monolayer MoSSe (S side down) on Sb(0001)
functional: ML-r2SCAN+rVV10
unrelaxed work of separation W_sep: 0.26 J/m2

single-layer GaS supported on TaC(100)
functional: ML-r2SCAN+rVV10
unrelaxed work of separation W_sep: 0.70 J/m2

monolayer PtTe2 on Cr(110)
functional: ML-r2SCAN+rVV10
unrelaxed work of separation W_sep: 2.00 J/m2

single-layer GeS supported on PtTe
functional: ML-r2SCAN+rVV10
unrelaxed work of separation W_sep: 0.35 J/m2

monolayer PtS2 on CoSi2(110)
functional: ML-r2SCAN+rVV10
unrelaxed work of separation W_sep: 1.09 J/m2

single-layer MoTe2 supported on In(101)
functional: ML-r2SCAN+rVV10
unrelaxed work of separation W_sep: 0.45 J/m2

single-layer PtSe2 supported on TiN(110)
functional: ML-r2SCAN+rVV10
unrelaxed work of separation W_sep: 1.72 J/m2

single-layer MoSSe (Se side down) supported on Ga(010)
functional: ML-r2SCAN+rVV10
unrelaxed work of separation W_sep: 0.38 J/m2

monolayer HfSe2 on Y(10-10)
functional: ML-r2SCAN+rVV10
unrelaxed work of separation W_sep: 2.08 J/m2

monolayer GaS on Al(110)
functional: ML-r2SCAN+rVV10
unrelaxed work of separation W_sep: 0.32 J/m2

single-layer SnSe2 supported on TiN(110)
functional: ML-r2SCAN+rVV10
unrelaxed work of separation W_sep: 3.55 J/m2

monolayer GaSe on Ru(0001)
functional: ML-r2SCAN+rVV10
unrelaxed work of separation W_sep: 1.14 J/m2